Surrogate-model predictions

[ML-estimated r2SCAN+rVV10] Mg (0001) in contact with ZrO2-terminated BaZrO3 (001) (remark: this method failed a lab check: a work of adhesion's change between two substrates): interfacial cleavage energy = 0.71 J m-2
[ML-estimated r2SCAN+rVV10] YSi2 (101) (I41/amd)/HoTe (100) (Fm-3m): work of separation (WoS) = 1.22 J m-2
[ML-estimated r2SCAN+rVV10] NiAl (110) (Pm-3m)/Hf (10-10) (P63/mmc): work of separation (WoS) = 3.58 J m-2
[ML-estimated r2SCAN+rVV10] TaNi3 (010) (Pmmn)/Ca2V2O7 (101) (P-1) (remark: this method failed a lab check: work of separation): work of separation (WoS) = 1.68 J m-2